Properties predicted by machine learning for known or invented materials (not first-principles results):

Formula	Space group	System	Theory	Remark	Result
amorphous SiO₂/HfO₂ with a mixed-oxide dipole layer (75% Be, 25% Sn)	-	-	ML-DFT (r2SCAN)	a learned potential made the glass; this method failed a lab check; the HfO2 is largely crystalline	Vt shift 0.06 V
triclinic PbAsO(PO₄)	P1̄	-	ML-DFT (r2SCAN)	without LO-TO splitting	highest optical phonon frequency at Γ 1110 cm-1
orthorhombic Sr(OH)₂·H₂O (110)	Pmc2₁	from the bulk band edges	ML-hybrid DFT (HSE06)	-	VBM depth below vacuum 6.3 eV
cubic Cr₄FeAgSe₆O₂	F4̄3m	-	ML-hybrid DFT (HSE06)	-	high-frequency dielectric constant ε∞ 11
rhombohedral In₆ReO₁₂	R3̄	-	ML-r²SCAN and HSE06	-	static dielectric constant κ 30
tetragonal PTO (PbTiO₃)	P4mm	F(O) defect	ML-r²SCAN with HSE06 band edges	further charges may be stable	(0/+) thermodynamic transition level above the valence band edge 2.5 eV
a-WO₃-MgO-Al₂O₃ (molar ratio 60.3:27.9:11.7)	-	-	ML-r²SCAN+rVV10	a learned potential made the glass	ΔEf -2.5 eV atom⁻¹
Al2F3	P42/mcm	(111) surface	ML-RPBE	-	H adsorption energy (RPBE) -0.1 eV
film of Ir (001) on MoB (112) (α-MoB structure)	-	-	ML-r²SCAN+rVV10	this method failed a lab check	ideal work of separation (W_sep) 5.3 J/m²
monoclinic CsCrSnSe₄	Pm	-	ML-r²SCAN+rVV10	-	CBM effective mass 0.5 m_e
P63/mmc BN(0001) on Cmcm TlI(001), fit 2	-	-	ML-r²SCAN+rVV10 with HSE06 band edges	-	Ev(BN) - Ev(TlI) -1.2 eV
S12H34Cl2N4O2P2Pt	P-1	-	ML-r²SCAN+rVV10	-	CBM effective mass 4 m_e
a-Si₀.₈Ti₀.₁₂Y₀.₀₈O₁.₁₇N₀.₅₃	-	-	ML-hybrid DFT (HSE06)	a learned potential made the glass	estimated band gap including tail states 3.3 eV
rhombohedral CdRh₄V₂O₁₂	R3m	-	ML-r²SCAN+U	-	shear modulus G 45 GPa
cubic Mg₂Zn₁₁	Pm3̄	-	ML-DFT (r2SCAN)	-	E_form -0.1 eV atom⁻¹
tetragonal cadmium tin phosphide (CdSnP₂)	I4̄2d	Pᵢ defect	ML-r²SCAN with HSE06 band edges	further charges may be stable	(0/+) thermodynamic transition level above the valence band edge 0.9 eV